# Machine-learning estimates for real and hypothetical materials (not simulated directly)

ML-DFT-HSE06 run on AgTaAu7 (Pnma) finished: high-frequency dielectric constant = 13.8
ML-r2SCAN+U run on copper nickel fluoride Cu3NiF7 (#7) finished: formation energy per atom = -1.79 eV/atom
ML-r2SCAN+rVV10 on a learned potential's paths run on Nb-Mn compound Nb2Mn3 (#12), manganese diffusing interstitially, path: the easiest finished: migration barrier = 0.54 eV
ML-DFT-r2SCAN run on LaMg2TaInCoAu4 (#8) finished: incompressibility = 101 GPa